{"compound": "single-layer α-In2Se3 (octahedral In down) supported on Au(110)", "method": "ML-r2SCAN+rVV10", "Wad (unrelaxed) [J/m^2]": 0.87}
{"compound": "Na5SrGeSb5(PO4)12", "space_group": "P2/m, No. 10", "method": "ML-HSE06", "predicted band gap Eg [eV]": 4.56}
{"compound": "TiIrO4", "space_group": "Pmma, No. 51", "method": "ML-r2SCAN", "formation energy [eV/atom]": -2.09}
{"compound": "HoNi2Pb(331) surface", "space_group": "Fm-3m, No. 225", "method": "ML-r2SCAN", "surface energy γ [J/m^2]": 1.12}
{"compound": "ScCrB4", "space_group": "Pbam", "method": "ML-r2SCAN", "formation energy [eV/atom]": -0.72}
{"compound": "Li(110) on Si3N4(10−10) (β-silicon nitride structure)", "method": "ML-r2SCAN+rVV10 with HSE06 band edges", "Ec − EF at the interface [eV]": 3.05}
{"compound": "NbY/HfO2 interface, with 4.5 interfacial O atoms per nm²", "method": "ML-r2SCAN", "remark": "a learned potential made the glass", "W_sep (unrelaxed) [J/m^2]": 3.63}
{"compound": "Sc4Ir8Al3Ga", "space_group": "C2/m", "method": "ML-r2SCAN", "modulus of rigidity (G) [GPa]": 111}